Estimates, from a fitted model

# ML-estimated thermal conductivity [W/(cm K)]; ML-estimated enthalpy of formation [eV atom⁻¹]; ML-estimated volume per atom [Å³/atom]
Cs2FeF5: 0.0145, -2.85, 20.1
Rb0.8Cs0.2Cl: 0.0119, -2.25, 36.3
LiFeS2: 0.077, -0.92, 19.40
Sr2YTaSe6: 0.0076, -1.73, 26.4
Tl8Sn2HgSe7: 0.00289, -0.38, 29.1
Cu3NbS1.5Se2.5: 0.0265, -0.63, 21.5
GaSiTe3: 0.0106, -0.30, 29.6
SrP2S4: 0.0151, -0.91, 23.8
Li5AlTe4: 0.0201, -1.04, 25.0
ScPSeO3: 0.0449, -2.60, 15.61
AlTlTe2 (I4/mcm): 0.0061, -0.52, 30.8
TiHg2: 0.177, -0.14, 19.30
CuMn1.28Sn0.72S4: 0.0146, -0.68, 18.97
Yb2Zn3S6: 0.0254, -1.53, 21.1
Ca0.46Sr0.54F2: 0.0429, -4.24, 14.99
MgAlCu: 0.68, -0.19, 16.11
MgSnSbAs: 0.0330, -0.29, 30.1
Ta0.3Sb0.7FeSe3: 0.0118, -0.44, 22.8
CsNa2F3: 0.0180, -2.94, 17.13
Ni3Sb4Mo3: 0.059, -0.17, 17.49
In0.94Ga0.06Sb: 0.068, -0.15, 33.8
Cs4Cr3S14: 0.0109, -0.87, 29.0
Ca(LiO)2: 0.120, -2.55, 10.67
ZnGa2SnTe5: 0.0136, -0.43, 30.7
Li6NiSO6: 0.0244, -2.02, 9.44
GdBS3: 0.0183, -1.45, 19.45
KSb(WO4)2: 0.0158, -2.09, 14.48
CuBiCl2O (Cmcm): 0.0078, -1.02, 18.87
CeFe4Al12: 0.0435, -0.35, 15.16
SrMgAlGa3Te8: 0.0071, -0.76, 31.3
SrSc2MoO6: 0.0354, -3.21, 12.08
magnesium germanium phosphide: 0.215, -0.41, 21.9